Compound  Space group  Case  Method  Remark  Result
BiAl0.25Sc0.75O3/CaZr0.75Ti0.25O3, pseudomorphic on SrTiO3(001)  -  -  an ML model of a dielectric-dependent hybrid+SOC  this method failed a lab check  ΔEv (BiAl0.25Sc0.75O3 relative to CaZr0.75Ti0.25O3) 1.31 eV
Sc2(CN2)3  C2/m  -  ML-r²SCAN+rVV10  -  ΔEf -0.86 eV/atom
Ca3In2P4  C2/c  In_Ca  ML-DD-RSH-CAM  further charges may be stable  trap level Et − Ev (+/0) 0.84 eV
Zn2NiF6  P-1  -  ML-r²SCAN+U  -  ΔEf -2.45 eV/atom
Ge27Se58Te15 glass  -  -  ML-r²SCAN+rVV10  a learned potential made the glass  mass density (ρ) 4.40 g cm⁻³
β-Al0.75Ga1.25O3/β-AlIn0.5Ga0.5O3, pseudomorphic on β-Al0.5Ga1.5O3(−201)  -  -  an ML model of a dielectric-dependent hybrid+SOC  this method failed a lab check  ΔEv (β-Al0.75Ga1.25O3 relative to β-AlIn0.5Ga0.5O3) -0.40 eV
InTiO3  Pbca  -  ML-r²SCAN+U  without LO-TO splitting  maximum zone-center phonon frequency (no LO-TO splitting) 769 cm⁻¹
Hf2Pd3Pt3  Pmmm  -  ML-DFT-r2SCAN  -  ΔEf -1.01 eV/atom
WRu3  Pmm2  -  ML-DFT-r2SCAN  -  K0 332 GPa
GaHfTaN4  P41  (101) surface  ML-DFT-r2SCAN  -  ionisation energy 4.99 eV
Pd3Be/a-ZrO2  -  -  ML-DFT-r2SCAN  a learned potential made the glass; this method failed a lab check  WF_eff 4.60 eV
K2Na2Y3BiTe8  R-3m  300 K  ML-r²SCAN+rVV10  -  isotope-pure lattice thermal conductivity (LTC) 1.69 W/(m·K)
1T-PtTe2(0001)/rhombohedral CaGa2As2(11-20) stack  -  -  ML-r²SCAN+rVV10  this method failed a lab check  separation work 0.58 J m-2
As7Al9Se65S19 glass  -  -  ML-r²SCAN with HSE06's shift  a learned potential made the glass; this method failed a lab check  predicted Eg (Tauc) 1.52 eV
Na2MgZnSb2  Ibam  (010) surface  ML-r²SCAN+rVV10  -  ionisation energy 3.11 eV
Lu3ZrMo2N2  Fd-3m  -  ML-DFT-r2SCAN  -  ΔEf -0.94 eV/atom